Machine-learning estimates, not calculations

monoclinic HfO2 (P21/c), substitutional Li on the Hf site and a single Cr interstitial side by side / ML-predicted HSE06 (remark: shallow levels aren't counted) / E(0/-1) − E_VBM 3.08 eV
rhombohedral LaAlO3, Ga_La-Cl_i pair / estimated HSE06 (remark: shallow levels aren't counted) / location of ε(+1/0) above the valence band edge 2.02 eV
cubic Y2O3 (Ia-3), C_Y-N_O complex / estimated HSE06 (remark: shallow levels aren't counted) / thermodynamic charge transition level (+3/+2) from the valence band 1.97 eV
bixbyite In2O3, nearest-neighbor pair of sulfur replacing an oxygen atom and sodium in place of one indium atom / ML-estimated HSE06 (remark: shallow levels aren't counted) / 0/-2 level, VBM-referenced 2.44 eV
zinc-blende SiGe, one Ag atom in place of a host Ge atom next to S at a site normally held by Si, an ordered alloy / ML-estimated HSE06 (remark: shallow levels aren't counted) / transition level above valence band (0/-1) 0.87 eV
bulk hexagonal BN, complex of substitutional Si on the B site and one Co atom in an interstitial position at nearest-neighbour separation / surrogate HSE06 (remark: shallow levels aren't counted) / +1/0 level relative to the VBM 2.88 eV
crystalline InGaZnO4, with Ga and Zn ordered in rows, Mg at a site normally held by Zn as a nearest neighbour of As substituting for In / ML-HSE06 (remark: shallow levels aren't counted) / energy of the +2/0 transition above the valence band top 2.48 eV
diamond-cubic Ge (Fd-3m), vacancy of Ge next to interstitial vanadium (V, which isn't a vacancy) / surrogate HSE06 (remark: shallow levels aren't counted) / (+1/−1) transition level above the valence band 0.09 eV
Si-I, first-neighbour pair formed by Ag on the Si sublattice and one Au atom in place of a host Si atom / ML-predicted HSE06 (remark: shallow levels aren't counted) / transition level above valence band (0/-1) 0.69 eV
beta-Ga2O3 (C2/m), single K interstitial adjacent to a single N interstitial / ML-estimated HSE06 (remark: shallow levels aren't counted) / +2/+1 ionization level above the VBM 1.98 eV
α-quartz GeO2, B occupying one Ge site in the first coordination shell of one C atom in place of a host O atom / estimated HSE06 (remark: shallow levels aren't counted) / +2/+1 ionization level above the VBM 1.83 eV
rutile TiO2, Be_Ti-O_Ti pair / ML-estimated HSE06 (remark: shallow levels aren't counted) / -2/-3 ionization level above the VBM 2.75 eV